Estimated by a model fitted to DFT

We ran ML-r2SCAN+rVV10 on the Fd-3m ZrMo2(100)/Fd-3m ZrW2(100) interface and found that its ideal work of separation is 6.8 J/m².

We ran ML-r2SCAN+rVV10 on the P4/nmm BiOF(001)/Fm-3m BaSe(100) interface and found that its ideal work of separation is 0.4 J/m².